Machine-learning estimates, not calculations

compound & symmetry & system & method & migration barrier [eV] \\
\hline
cubic silicon carbide & F$\bar{4}$3m & interstitial Hf diffusion, 3C, charge state +2 & ML-predicted DFT-r2SCAN & 1.84 \\